Compound & Space group & System & Functional & Remark & Charge-state transition level (+/0) referenced to the VBM [eV] \\
\hline
CdAlSbTe & Pmm2, #25 & F_Te center & ML-r2SCAN+rVV10 with HSE06 band edges & further charges may be stable & 0.80 \\
AlGeTe3 & P-31m, #162 & V_Te center & ML-DD-RSH-CAM & further charges may be stable & 0.29 \\
SiSeS & P21/c, #14 & P_Si center & ML-r2SCAN+rVV10 with HSE06 band edges & further charges may be stable & 1.91 \\
LaNb7O12 & P21/c, #14 & F_O center & ML-HSE06 & further charges may be stable & 1.02 \\